ML-r2SCAN+rVV10 predicts that a Hf(0001) coating on PtCoO2(11−20) (delafossite structure) (remark: this method failed a lab check) has a separation work of 5.18 J/m2.

ML-r2SCAN predicts that OsGe2 (space group I4/mcm, #140) (remark: without LO-TO splitting) has a maximum zone-center phonon frequency (no LO-TO splitting) of 267 cm⁻¹.

ML-r2SCAN+rVV10 gives non-crystalline Bi2O3-Ta2O5-ZrO2 (36.1 mol% ZrO2 and 19.7 mol% Ta2O5, balance Bi2O3) (remark: a learned potential made the glass) an energy of formation of -2.38 eV/atom.

ML-HSE06 predicts that non-crystalline Ge14Te86 (remark: a learned potential made the glass) has a predicted energy gap excluding band tails of 1.20 eV.

ML-PBEsol predicts that Rb3LiTi6Sn7O34 (space group P-1, #2) has a predicted E_gap of 1.95 eV.

ML-HSE06 predicts that the O self-interstitial (O_i) in SrCrO4 (space group Pnma, #62) (remark: further charges may be stable) has an ε(1+/0) − Ev of 1.39 eV.

ML-DD-r2SCANH with spin-orbit coupling predicts that Rh2SiSe5 (space group C2/m, #12) has a predicted E_gap of 0.98 eV.

ML-r2SCAN predicts that La4PbSnNF (space group Pmn21, #31) has a plasma frequency ωp of 1.26 eV.